Machine-learning estimates, not calculations

zinc-blende InP, Ga_P-V_In pair | ML-predicted HSE06 | complex binding energy with E_F at mid-gap 3.08 eV
beta-Ga2O3 (C2/m), complex of sulfur substituting for oxygen and interstitial copper | estimated HSE06 | binding energy of the +6 complex -1.74 eV
cubic Y2O3 (Ia-3), F replacing an O atom next to Te in place of one O atom | surrogate HSE06 | binding energy of the neutral pair 0.59 eV
MgO (Fm-3m), Sc replacing a Mg atom next to a Li interstitial | estimated HSE06 | pair binding energy for a Fermi level at mid-gap -0.49 eV
silicon, interstitial F next to a Li_i interstitial | surrogate HSE06 | E_B (neutral) 1.57 eV
alpha-Ge, S substituting for Ge and a single Na interstitial side by side | estimated HSE06 | binding energy of the +1 complex 0.63 eV
rutile GeO2 (P42/mnm), complex of F at an O site and a Be interstitial | ML-predicted HSE06 | binding energy when E_F lies at mid-gap -0.72 eV
α-quartz SiO2, F_O-Sc_Si complex | surrogate HSE06 | stabilization energy of the pair in F_O(+1) + Sc_Si(0) → F_O–Sc_Si(+1) 1.55 eV
beta-Si3N4 (P63/m), nearest-neighbor pair of a Te atom occupying a N site and a Te_N substitution | ML-HSE06 | neutral-state association energy 1.55 eV
wurtzite GaN (P63mc), Se on N's site next to interstitial Na | surrogate HSE06 | pair binding energy (Se_N(+1) + Na_i(+1) → Se_N–Na_i(+2)) -0.35 eV
SiGe, ordered as zinc blende (the real alloy is random), single Si vacancy adjacent to Lu occupying one Ge site | ML-HSE06 | pair binding energy for a Fermi level at the valence band's top 1.83 eV
3C-SiC, nearest-neighbor pair of a F interstitial and W substituting for C | ML-estimated HSE06 | binding energy (positive if they attract) (between neutral defects) 3.45 eV
HfO2 (Pca21), Sc substituting for Hf adjacent to Lu occupying one Hf site | ML-estimated HSE06 | binding energy associated with Lu_Hf(+1) + Sc_Hf(+1) → Lu_Hf–Sc_Hf(+2) 0.82 eV
wurtzite BeO, O interstitial immediately neighbouring a single As atom replacing Be | estimated HSE06 | binding energy associated with As_Be(-1) + O_i(-2) → As_Be–O_i(-3) 0.44 eV
bixbyite In2O3, Hf substituting for In directly beside the Li_i defect | ML-estimated HSE06 | equilibrium binding energy at the conduction band's bottom -0.34 eV
wurtzite AlN, Sn on the Al sublattice paired with the P_Al substitutional defect at nearest-neighbour distance | ML-HSE06 | fixed-charge binding energy for P_Al(-2) + Sn_Al(-1) → P_Al–Sn_Al(-3) 0.54 eV